# Values estimated by a neural network (not simulated directly)

PdSeO4 (C2/c), Cl(O)
functional: ML-HSE
remark: further charges may be stable
acceptor level (0/1−) above Ev: 1.50 eV

orthorhombic calcium sulfate (010)/monoclinic lanthanum vanadate (001), lattice match 2
functional: ML-r2SCAN+rVV10 with HSE06 band edges
ΔEv (film relative to the substrate): -0.09 eV

MgZnSi2As4 (I-4), Mg_Zn + Zn_Mg antisite pair, charge: 0
functional: ML-r²SCAN
E_f (close antisite pair): -0.02 eV

MgSbAsO6 (P-31c)
functional: ML-HSE
estimated bandgap energy: 4.70 eV